# Output of a DFT surrogate for possibly hypothetical materials (not first-principles results)

When HfMoO4 in P3m1, trigonal is calculated with ML-HSE06, the electronic polarizability volume is 9.9 Å³ per formula unit.
When BaGeAs2O6 in Pa-3, cubic is calculated with ML-r2SCAN+U shifted to the HSE06 gap, the optical absorption coefficient for vertical transitions at a wavelength of 589 nm is 0.0 per μm.
We ran ML-r2SCAN on YSnP2 in P-1 (at 300 K) and found that its 4ph percentage of the scattering rate of heat-carrying modes is 6.2.
We ran ML-r2SCAN on Al6ZnTe2 in P-62m, hexagonal and found that its abs. cross section per particle volume (small sphere in water, 400–700 nm) is 7.86 μm²/μm³.